Approximate values from a learned model

We ran ML-DFT-r2SCAN on NbBe2Ir2 (space group P63/mmc) and found that its shear modulus G is 94 GPa. When ScIn5GaY5O18 (space group Cm) is calculated with ML-DFT-r2SCAN, the shear modulus G is 62 GPa. When CsSc2ThAsTe3 (space group P-3m1) is calculated with ML-DFT-r2SCAN, the shear modulus G is 24.2 GPa. We ran ML-DFT-r2SCAN on Nb2CoRu3 (space group P21/m) and found that its shear modulus G is 100 GPa. We ran ML-DFT-r2SCAN on TiNb4Mo5 (space group P-3) and found that its shear modulus G is 63 GPa. When K2Ca2Zn3F12 (space group P213) is calculated with ML-DFT-r2SCAN, the shear modulus G is 27.7 GPa. We ran ML-DFT-r2SCAN on Ca3PbS4 (space group Pmmm) and found that its shear modulus G is 38.3 GPa. We ran ML-r²SCAN+U on Mg3Mn2PdO4(BO3)2 (space group Pbam) and found that its shear modulus G is 74 GPa. We ran ML-DFT-r2SCAN on MgHfTi4P6 (space group C2/m) and found that its shear modulus G is 84 GPa. We ran ML-DFT-r2SCAN on Sr5Sc8Al2Pd2Au10 (space group P4/mmm) and found that its shear modulus G is 26.9 GPa. We ran ML-DFT-r2SCAN on ZrPd2Zn (space group Fm-3m) and found that its shear modulus G is 27.7 GPa. When Y2Hf4Al3N3 (space group Cmcm) is calculated with ML-DFT-r2SCAN, the shear modulus G is 100 GPa. We ran ML-DFT-r2SCAN on ZrNbAuV (space group Cmme) and found that its shear modulus G is 43.6 GPa. When Hf4Zr6Zn24SiC3 (space group P-31m) is calculated with ML-DFT-r2SCAN, the shear modulus G is 71 GPa. When Ga7Co12SiGe4 (space group Immm) is calculated with ML-DFT-r2SCAN, the shear modulus G is 85 GPa. When K4BeO3(O2) (space group P-1) is calculated with ML-DFT-r2SCAN, the shear modulus G is 16.6 GPa.